## CaNbTi (P4/nmm)
ML-r2SCAN results
elastic stiffness C44: 19.9 GPa

## DyReRh3 (Pm-3m)
ML-r2SCAN results
elastic stiffness C44: 97.2 GPa

## Ge2OPb6 (P21/c)
ML-r2SCAN results
elastic stiffness C44: 13.9 GPa

## AlI12Pa6 (R-3)
ML-r2SCAN+rVV10 results
elastic stiffness C44: 11.6 GPa

## C6Cs2N9Na (P63/m)
ML-r2SCAN results
elastic stiffness C44: 6.3 GPa

## Sr3La3Sn2Sb2As2 (P-62m)
ML-r2SCAN+rVV10 results
elastic stiffness C44: 31.3 GPa

## Ag3Li3O8Si2 (P3121)
ML-r2SCAN results
elastic stiffness C44: 32.6 GPa

## CuLa2Ni (P21/m)
ML-r2SCAN results
elastic stiffness C44: 11.8 GPa

## LiPd2Sc (P4/mmm)
ML-r2SCAN results
elastic stiffness C44: 49.1 GPa

## In5MgPt3Sc3 (Immm)
ML-r2SCAN results
elastic stiffness C44: 40.6 GPa

## ordered Th3Sb0.5P0.5 (P-1)
ML-r2SCAN results
elastic stiffness C44: 41.8 GPa

## Ag6BiZn (P4/mmm)
ML-r2SCAN results
elastic stiffness C44: 28.4 GPa

## Na2BiS2O2 (P1)
ML-r2SCAN+rVV10 results
elastic stiffness C44: 15.0 GPa

## NbNiYb (F-43m)
ML-r2SCAN results
elastic stiffness C44: 45.6 GPa

## CeDyS3 (P21/m)
ML-r2SCAN results
elastic stiffness C44: 40.4 GPa

## La3Ni4Zn4 (I-43m)
ML-r2SCAN results
elastic stiffness C44: 28.8 GPa

## BiAlRh2S6 (P21/m)
ML-r2SCAN results
elastic stiffness C44: 37.9 GPa

## Ge5TePt5 (C2/m)
ML-r2SCAN+rVV10 results
elastic stiffness C44: 37.5 GPa

## Ba3FNaO12P3Y (P-3)
ML-r2SCAN results
elastic stiffness C44: 36.7 GPa

## Ag3C2Ca7 (Cmmm)
ML-r2SCAN results
elastic stiffness C44: 16.6 GPa

## WNi6Ga (P4/mmm)
ML-r2SCAN results
elastic stiffness C44: 128.5 GPa

## NiTi5Zn4 (P4/mmm)
ML-r2SCAN results
elastic stiffness C44: 100.9 GPa

## Ni2Zn (C2/m)
ML-r2SCAN results
elastic stiffness C44: 102.6 GPa

## ZrIn2Ge (P-4m2)
ML-r2SCAN results
elastic stiffness C44: 34.3 GPa

## AsNTi3 (Cmcm)
ML-r2SCAN results
elastic stiffness C44: 102.3 GPa

## Sr3Zn8In (R3m)
ML-r2SCAN results
elastic stiffness C44: 14.7 GPa

## AgLa2Pd3 (R-3m)
ML-r2SCAN results
elastic stiffness C44: 19.3 GPa

## ordered Hf0.5Zr0.5TaSn (I4mm)
ML-r2SCAN results
elastic stiffness C44: 58.9 GPa

## Ag3GaSc4 (P4/mmm)
ML-r2SCAN results
elastic stiffness C44: 56.1 GPa

## Ir2Cu4SnGe3 (C2/c)
ML-r2SCAN results
elastic stiffness C44: 50.8 GPa

## Pd8S3 (C2/m)
ML-r2SCAN results
elastic stiffness C44: 33.1 GPa

## CrLiTi (P-62m)
ML-r2SCAN results
elastic stiffness C44: 50.7 GPa